film of Pt3Cu on amorphous SiO2 | ML-DFT-r2SCAN (remark: a learned potential made the glass; this method failed a lab check) | Φm,eff 4.94 eV
P-62m NaO(10-10) on P-3m1 MgO2H2(0001) | ML-r2SCAN+rVV10 with HSE06 band edges | barrier height for holes going from NaO to MgO2H2 2.05 eV
Cd3HgTe4 (space group P-43m, No. 215), H interstitial | an ML model of the study of a defect (r2SCAN+rVV10, against HSE06's band edges) (remark: further charges may be stable) | energy of formation of the defect with the Fermi energy at the gap centre, in the growth limit that favours it 1.60 eV
orthorhombic BaCu2S2 (100) covered by tetragonal Ca2ZnN2 (110), coincidence cell 2 | ML-r2SCAN+rVV10 (remark: this method failed a lab check) | interfacial work of separation 1.44 J/m2
CrLa2LiO6 (space group P-1, No. 2), (100) slab | ML-r2SCAN+U | valence band maximum below the vacuum level 5.03 eV
amorphous Si45Y43Mg12 oxide | an ML model of a learned potential | density ρ 3.78 g cm⁻³
AcCsS4Ti (space group P21/m, No. 11) | ML-r2SCAN+rVV10 | estimated energy band gap 2.64 eV
Au4Ba6ReTa2 (space group P1, No. 1) | ML-DFT-HSE06 | estimated energy band gap 0.00 eV
Ga3InSb4 (space group P-43m, No. 215), Sn at the In position | ML-DFT-HSE06 (remark: further charges may be stable) | (0/-1) acceptor level above the valence band 0.92 eV
MnFeBr2Cl2 (space group P3) | ML-DFT-HSE06 | estimated energy band gap 3.51 eV
tetragonal AlGaAs2 (001) [zincblende (100)]/trigonal Se (10-10) stack | ML-r2SCAN+rVV10 with HSE06 band edges | barrier height for holes going from AlGaAs2 to Se 0.23 eV
amorphous B20.6Si9.5Y8O61.9 | ML-r2SCAN+rVV10 (remark: a learned potential made the glass) | density ρ 2.93 g cm⁻³
aluminum (space group Im-3m, No. 229), dilute-limit Nb incorporation | ML-DFT-r2SCAN | solution energy referenced to the solute's elemental chemical potential -0.98 eV
AlCaGeO6Y (space group Pc, No. 7) | ML-DFT-r2SCAN | isotope-pure κph at room temperature, averaged over directions (BTE, r2SCAN) 7.1 W/(m·K)
orthorhombic LiC (101)/cubic PtP2 (100) stack, coincidence cell 4 | ML-r2SCAN+rVV10 with HSE06 band edges | barrier height for holes going from LiC to PtP2 -2.59 eV
La3Hf3Sn2N4 (space group P63/mmc) | ML-DFT-r2SCAN | modulus of rigidity 78 GPa
C14H17N3O5 (space group P-1, No. 2) | ML-r2SCAN+rVV10 | E_form -0.29 eV/atom
BeHg3Mo2O4S8 (space group P-1, No. 2) | ML-DFT-r2SCAN | E_form -0.96 eV/atom
Ho4LaY3 (space group Pmn21, No. 31), neutral La vacancy, under lanthanum-rich conditions | ML-DFT-r2SCAN | defect formation energy 1.88 eV
Ce2Zr6Al4Cu6Pd13 (space group C2/m) | ML-DFT-r2SCAN | modulus of rigidity 52 GPa
film of Zn (0001) on Zr-terminated SrZrO3 (010) | ML-r2SCAN+rVV10 with HSE06 band edges | Schottky barrier Φn 1.88 eV
La16C (space group P3m1), C migration by the interstitial mechanism, path: the easiest | ML-r2SCAN on a learned potential's paths | migration energy barrier 0.78 eV
interface of Zn0.25Mg0.75S0.8125Se0.1875 with InxGa1−xAs (x = 0.1875), (001) orientation, at the in-plane lattice constant of GaP | ML-HSE06 with spin–orbit coupling (remark: this method failed a lab check) | barrier height for holes going from Zn0.25Mg0.75S0.8125Se0.1875 to In0.1875Ga0.8125As -2.18 eV
B2Fe2La (space group Pmma, No. 51), (101) slab | an ML model of the study of adsorption in HSE06+D4 (starting from r2SCAN's structures) | energy of adsorption of OH from the D4-corrected HSE06 hybrid functional -1.97 eV